Output of a DFT surrogate (not simulated directly):

With ML-r2SCAN+U and HSE06, we obtain for ZrOTe (P2₁/c, No. 14) a static dielectric constant ε_0 of 18.
With ML-r2SCAN and r2SCAN+rVV10, we obtain for RbCeMgTe₃ (Cmcm, No. 63) a static dielectric constant ε_0 of 10.
Calculations on Li₂Zr₃BeSiS₁₀ (C2/c, No. 15) with ML-r2SCAN and r2SCAN+rVV10 yield a static dielectric constant ε_0 of 16.
Calculations on Cu2HfSeS2 (C2/m) with ML-r²SCAN yield a static dielectric constant ε_0 of 13.
With ML-r2SCAN+U and HSE06, we obtain for BaMgCo(PO₄)₂ (P-1, No. 2) a static dielectric constant ε_0 of 9.
With ML-r²SCAN, we obtain for Na₂NHSO₃ (Cc, No. 9) a static dielectric constant ε_0 of 5.5.
With ML-r²SCAN, we obtain for TaSb3As4O20 (P3) a static dielectric constant ε_0 of 10.
Calculations on Ca₂La₄CuPtO₁₀ (Cmmm, No. 65) with ML-r2SCAN and HSE06 yield a static dielectric constant ε_0 of 26.